Machine-learning estimates, not calculations

zinc-blende boron nitride, migration of the Nb<sub>B</sub>–V<sub>B</sub> pair, 1- charge state by estimated r²SCAN -> migration barrier 3.81 eV
fcc metallic rhodium, migration of the Se<sub>Rh</sub>–V<sub>Rh</sub> pair by surrogate r²SCAN -> migration barrier 1.52 eV
tetragonal stannous oxide, Sc<sub>i</sub> migration, 3+ charge state by surrogate r²SCAN -> migration barrier 0.92 eV
ZrO2 in P42/nmc, Cr migration by the interstitial mechanism, tetragonal, charge +2 by ML-estimated r²SCAN -> migration barrier 2.29 eV
corundum aluminium oxide, migration of the Nb<sub>Al</sub>–V<sub>Al</sub> pair, 1- charge state by ML-r²SCAN -> migration barrier 2.76 eV
CaF2 in Fm-3m, Pt migration by the interstitial mechanism, fluorite-type, charge 0 by ML-predicted r²SCAN -> migration barrier 1.06 eV
GaSb in F-43m, Ru migration by the interstitial mechanism, zinc-blende, charge +1 by estimated HSE06 -> migration barrier 0.69 eV
zinc-blende gallium(III) phosphide, S<sub>i</sub> migration, 2+ charge state by ML-predicted r²SCAN -> migration barrier 1.37 eV